Approximate values from a learned model for possibly hypothetical materials (not first-principles results)

TaS2/1L-phosphorene contact by ML-r²SCAN+rVV10 with HSE06 band edges (remark: this method failed a lab check) => electron barrier 1.4 eV
Bi(01-12)/1L-HfSe2 contact by ML-r²SCAN+rVV10 with HSE06 band edges (remark: this method failed a lab check) => electron barrier 0.2 eV